Estimates for ideal, clean interfaces

Fm-3m VH2(111) on Pm-3m Cu3Au(111); ML-estimated r2SCAN+rVV10; ideal work of separation (W_sep): 2.25 J/m^2
P63/mmc Re(10-10) on Pnma FeB(001); ML-estimated r2SCAN+rVV10; ideal work of separation (W_sep): 4.12 J/m^2
fluorite-type PtIn₂(110) grown on antifluorite K₂S(110); ML-estimated r2SCAN+rVV10 (remark: this method failed a lab check: work of separation); ideal work of separation (W_sep): 0.7 J/m^2
P21/m TiS3(001) on Imma Zn2SnO4(100) [spinel (110)]; ML-estimated r2SCAN+rVV10; ideal work of separation (W_sep): 0.5 J/m^2